Properties predicted by machine learning for real and hypothetical materials (not first-principles results).

[ML-DFT (r2SCAN)] BaLa10Cr3Ag6Au12 (#17): cohesive energy of the solid = 4.08 eV per atom
[ML-r2SCAN+rVV10] Rb2MnTe2 (#72): cohesive energy of the solid = 3.09 eV per atom
[ML-DFT (r2SCAN)] Sr2PtO4 (#142): cohesive energy of the solid = 5.02 eV per atom
[ML-DFT (r2SCAN)] AlZn4Cu2Sn (#59): cohesive energy of the solid = 2.56 eV per atom
[ML-r2SCAN+rVV10] RbK2PtO2 (Pnnm): cohesive energy of the solid = 3.52 eV per atom
[ML-DFT (r2SCAN)] TaAl (#19): cohesive energy of the solid = 6.04 eV per atom
[ML-r2SCAN+rVV10] Ag2ZnSiTe3S (#139): cohesive energy of the solid = 3.11 eV per atom
[ML-DFT (r2SCAN)] ZnBeSi2S6 (Ibam): cohesive energy of the solid = 4.06 eV per atom